Output of a DFT surrogate.

ML-r2SCAN gives FO3ScTe [P2_1/m, #11] a static k value of 11.6.
ML-r²SCAN and HSE06 gives SrPm2F8 [C2/m] a static k value of 10.6.
ML-r²SCAN, with HSE06's ε∞ gives GeO4Zn3 [P2_12_12_1, #19] a static k value of 9.7.
ML-r²SCAN and r²SCAN+rVV10 predicts that Ca2S3Sr [P-3m1, #164] has a static k value of 10.5.
ML-r2SCAN predicts that K3N2Na3O8 [Pbcn, #60] has a static k value of 7.1.
ML-r2SCAN predicts that AgCuHfS3 [Cmcm, #63] has a static k value of 46.2.
ML-r2SCAN gives ordered Ca0.75Sr0.25O [P3c1, #158] a static k value of 11.2.
ML-r²SCAN+U, with HSE06's ε∞ predicts that Ca2Mn2O10Ra3Sn [C2/m, #12] has a static k value of 16.8.
ML-r2SCAN predicts that GeS16Se15Si16 [P2/m, #10] has a static k value of 5.55.
ML-r²SCAN+D4 predicts that CdI8RhZn2 [R-3, #148] has a static k value of 8.6.
ML-r2SCAN predicts that Be2Ag2GeB2S8 [I-42m] has a static k value of 8.5.
ML-HSE06 gives CdO3Ti [Pbca, #61] a static k value of 40.7.
ML-r²SCAN+U, with HSE06's ε∞ gives Gd2O7V2 [R-3m, #166] a static k value of 48.9.
ML-r2SCAN gives Co2Mg2Te5 [Cc, #9] a static k value of 17.2.
ML-r²SCAN+U and HSE06 predicts that Mn4Zn3Si3Se2O20 [P21/m] has a static k value of 8.6.
ML-r2SCAN gives ordered Zn0.5Cd0.5Se [Cm, #8] a static k value of 9.9.
ML-r²SCAN+U and HSE06 gives CuSeO4·H2O [C2/c] a static k value of 6.44.
ML-r2SCAN predicts that Ca2O4Sn [Pmn2_1, #31] has a static k value of 12.5.
ML-r²SCAN and r²SCAN+rVV10 predicts that Ba2YScO4F2 [P4/mmm] has a static k value of 27.8.
ML-r²SCAN and r²SCAN+rVV10 predicts that Cl6HfNa2 [Fm-3m, #225] has a static k value of 8.0.
ML-r²SCAN and r²SCAN+rVV10 predicts that Cl4CsTl [P2_12_12_1, #19] has a static k value of 6.6.
ML-r²SCAN and r²SCAN+rVV10 gives CaMg5P4 [P-3m1] a static k value of 16.8.
ML-r²SCAN0 predicts that Ba2CdNpO6 [P2_1/c, #14] has a static k value of 16.3.
ML-r2SCAN gives RuSe2 [Pnnm] a static k value of 20.9.